Estimates for ideal, clean interfaces

## orthorhombic ScGe(111) with a hexagonal C(0001) overlayer
ML-predicted r2SCAN+rVV10 results
ideal work of separation: 0.3 J m-2

## Zn(0001) on ZrN(001) (rock salt structure)
ML-predicted r2SCAN+rVV10 results
remark: this method has passed no lab check, and failed one on pairs that react
ideal work of separation: 1.7 J m-2

## Pm-3m YMg(100) on Pm-3m CsPbCl3(100)
ML-predicted r2SCAN+rVV10 results
remark: this method failed a lab check: work of separation
ideal work of separation: 1.3 J m-2

## tetragonal InGaAs2(100) [zincblende (110)] with a cubic ZrN(100) overlayer
ML-predicted r2SCAN+rVV10 results
remark: this method failed a lab check: work of separation
ideal work of separation: 1.22 J m-2

## orthorhombic CaAg(001) with a cubic AuZn(111) overlayer
ML-predicted r2SCAN+rVV10 results
ideal work of separation: 2.29 J m-2

## cubic PbS(111) with a rhombohedral BiI3(01-12) overlayer
ML-predicted r2SCAN+rVV10 results
ideal work of separation: 0.31 J m-2

## orthorhombic PbO(100) with a trigonal Ta2N(10-10) overlayer
ML-predicted r2SCAN+rVV10 results
remark: this method failed a lab check: work of separation
ideal work of separation: 1.67 J m-2

## P-31m Ta2N(0001) on R-3m Ti8C5(0001)
ML-predicted r2SCAN+rVV10 results
ideal work of separation: 6.3 J m-2

## monoclinic In2Si2O7(010) with a cubic TiRe(100) overlayer
ML-predicted r2SCAN+rVV10 results
remark: this method failed a lab check: work of separation
ideal work of separation: 3.1 J m-2

## cubic ZnSe(110) with a tetragonal TaP(101) overlayer
ML-predicted r2SCAN+rVV10 results
remark: this method failed a lab check: work of separation
ideal work of separation: 1.08 J m-2

## orthorhombic LaGaO3(001) with a cubic VIr3(110) overlayer
ML-predicted r2SCAN+rVV10 results
remark: this method failed a lab check: work of separation
ideal work of separation: 2.6 J m-2

## cubic HgPo(100) with a cubic Mo3Ge(100) overlayer
ML-predicted r2SCAN+rVV10 results
ideal work of separation: 2.58 J m-2

## Pt3Sn(111) on Ti2N(110) (anti-rutile structure)
ML-predicted r2SCAN+rVV10 results
remark: this method has passed no lab check, and failed one on pairs that react
ideal work of separation: 3.94 J m-2

## cubic AlAs(111)A with a hexagonal CdS(0001)A overlayer
ML-predicted r2SCAN+rVV10 results
ideal work of separation: 1.41 J m-2

## Cu3Au(111) deposited on diamond-type C(111)
ML-predicted r2SCAN+rVV10 results
remark: this method failed its lab check
ideal work of separation: 1.3 J m-2

## Cu(111) deposited on Pt-terminated PtCoO2(0001)
ML-predicted r2SCAN+rVV10 results
remark: this method has passed no lab check, and failed one on pairs that react
ideal work of separation: 4.86 J m-2

## monoclinic BiVO4(010) with a cubic PdCu3(110) overlayer
ML-predicted r2SCAN+rVV10 results
remark: this method failed a lab check: work of separation
ideal work of separation: 1.32 J m-2

## tetragonal HfGeO4(001) with a cubic InTe(100) overlayer
ML-predicted r2SCAN+rVV10 results
remark: this method failed a lab check: work of separation
ideal work of separation: 0.36 J m-2

## cubic MgS(100) with a cubic RbBr(100) overlayer
ML-predicted r2SCAN+rVV10 results
ideal work of separation: 0.23 J m-2

## Pm-3m TbMg(110) on Fm-3m PbS(110)
ML-predicted r2SCAN+rVV10 results
remark: this method failed a lab check: work of separation
ideal work of separation: 1.88 J m-2

## R3m NiS(11-20) on P6/mmm YSi2(10-10)
ML-predicted r2SCAN+rVV10 results
ideal work of separation: 1.94 J m-2

## orthorhombic Ir2Si(001) with a cubic LaS(100) overlayer
ML-predicted r2SCAN+rVV10 results
ideal work of separation: 2.86 J m-2

## cubic CaO(100) with a cubic YRh2(100) overlayer
ML-predicted r2SCAN+rVV10 results
remark: this method failed a lab check: work of separation
ideal work of separation: 1.1 J m-2

## rhombohedral BaTiO3(11-20) with an orthorhombic FeAs2(101) overlayer
ML-predicted r2SCAN+rVV10 results
ideal work of separation: 0.91 J m-2

## trigonal Tm2O2S(0001) with a cubic ScNi2(111) overlayer
ML-predicted r2SCAN+rVV10 results
remark: this method failed a lab check: work of separation
ideal work of separation: 2.32 J m-2

## cubic YIr2(110) with a tetragonal RuO2(100) overlayer
ML-predicted r2SCAN+rVV10 results
ideal work of separation: 3.31 J m-2

## TaN(10-11) [P-6m2] with an orthorhombic ZrSi2(010) overlayer
ML-predicted r2SCAN+rVV10 results
ideal work of separation: 4.39 J m-2

## orthorhombic LaRh(010) with a cubic Au(111) overlayer
ML-predicted r2SCAN+rVV10 results
ideal work of separation: 2.26 J m-2

## InSe(0001) [P63/mmc] with a cubic KI(100) overlayer
ML-predicted r2SCAN+rVV10 results
ideal work of separation: 0.2 J m-2

## Sc(0001) deposited on YF3(010)
ML-predicted r2SCAN+rVV10 results
remark: this method failed a lab check: a work of adhesion's change between two substrates
ideal work of separation: 1 J m-2

## cubic ThTe(111) with a tetragonal TaO2(101) overlayer
ML-predicted r2SCAN+rVV10 results
ideal work of separation: 2.42 J m-2

## La(111) deposited on WSi2(001)
ML-predicted r2SCAN+rVV10 results
remark: this method has passed no lab check, and failed one on pairs that react
ideal work of separation: 3.44 J m-2